Machine-learning estimates, not calculations

## cubic Li2S(111)/zircon-type YVO4(100) interface
surrogate r2SCAN+rVV10 results
interface separation energy: 0.51 J/m^2